Surrogate-model predictions

| Formula | Space group | Case | Functional | Migration barrier [eV] |
|---|---|---|---|---|
| AlN | - | interstitial Ti (Ti_i) diffusion, charge state +4 | ML-predicted HSE | 2.1 |
| ZnS | F-43m | Zr migration by the interstitial mechanism, zinc-blende, charge 0 | ML-predicted r²SCAN | 1.29 |
| Al2O3 | C2/m | vacancy-mediated P diffusion on the O sublattice, θ-phase, charge state -1 | surrogate r²SCAN | 4.31 |
| ZrSiO4 | I4_1/amd | interstitial S (S_i) diffusion, zircon-type, charge state -2 | ML-HSE | 0.39 |
| AlAs | - | vacancy-mediated F diffusion on the As sublattice, charge state +3 | ML-HSE | 2.32 |
| TiO2 | P4_2/mnm | interstitial H (H_i) diffusion, rutile, charge state -1 | ML-estimated r²SCAN | 0.69 |
| BeO | P63mc | La migration by the interstitial mechanism, wurtzite, charge +3 | ML-predicted HSE | 2.56 |
| YF3 | Pnma | interstitial Br (Br_i) diffusion, orthorhombic, charge state +3 | estimated r²SCAN | 1.53 |
| SiGe | F-43m | interstitial Fe (Fe_i) diffusion, ordered zinc-blende, charge state +3 | estimated r²SCAN | 0.86 |
| Y3Al5O12 | Ia-3d | S migration by the vacancy mechanism, garnet, on O's site, paired with a vacancy of O, charge +2 | estimated r²SCAN | 2.18 |
| GaSb | F-43m | B migration by the interstitial mechanism, zinc-blende, charge +3 | surrogate r²SCAN | 0.89 |
| ZnO | - | interstitial Lu (Lu_i) diffusion, charge state +3 | surrogate r²SCAN | 1.14 |
| Si | - | vacancy-mediated In diffusion on the Si sublattice, charge state +1 | ML-HSE | 2.11 |
| GeO2 | P3121 | W migration by the interstitial mechanism, α-quartz, charge 0 | ML-HSE | 1.81 |
| ZrO2 | P21/c | Se migration by the interstitial mechanism, monoclinic, charge +6 | ML-estimated r²SCAN | 2.72 |
| Y2O3 | Ia-3 | interstitial Ge (Ge_i) diffusion, bixbyite, charge state +2 | estimated HSE | 1.5 |